# Values estimated by a neural network for possibly hypothetical materials (not simulated directly)

- Br2 C1 Tb2 (space group P-3m1): ML-optB86b-vdW formation energy -1.40 eV/atom
- C22H30CoN12O8 (space group P-1): ML-DFT-r2SCAN formation energy -0.25 eV/atom
- Au16 Ca2 Ga7 La14 Pd1 (space group Immm): ML-DFT-r2SCAN formation energy -0.87 eV/atom
- ordered Ti11Al1.5In0.5Ir (space group P2/m): ML-DFT-r2SCAN formation energy -0.29 eV/atom
- Ag1 Fe2 Pd1 (space group P4/mmm): ML-DFT-r2SCAN formation energy 0.07 eV/atom
- Ag1 Gd4 Na3 O24 Ti8 (space group Pmc2_1): ML-DFT-r2SCAN formation energy -3.23 eV/atom
- KNa2AsSe4 (space group I-42m): ML-r2SCAN+rVV10 formation energy -0.87 eV/atom
- Co1 Sc3 Sn2 (space group Cccm): ML-DFT-r2SCAN formation energy -0.57 eV/atom